- wadeite-type Tl₂TiSi₃O₉, neutral O-site vacancy (V_O), O-rich conditions: ML-hybrid DFT (HSE06) defect formation enthalpy ΔHf 5.33 eV
- GaP/Al₀.₂₅Ga₀.₇₅As₀.₈₁₂₅P₀.₁₈₇₅ interface, (110) orientation, at the in-plane lattice constant of GaAs: ML-HSE06 with spin–orbit coupling (remark: this method failed a lab check) conduction-band offset (Al₀.₂₅Ga₀.₇₅As₀.₈₁₂₅P₀.₁₈₇₅ minus GaP) 0.15 eV
- single-layer GaS in contact with ZrSiSe: ML-r²SCAN+rVV10 with HSE06 band edges (remark: this method failed a lab check) n-type Schottky barrier 1.35 eV
- CsYCo₂Ni₂As₄ in P6̄m2, no. 187: ML-DFT (r2SCAN) bulk modulus B0 65 GPa